LiP2Ni2C is characterized by a room-temperature ML-estimated elastic constant C11 of 222 GPa.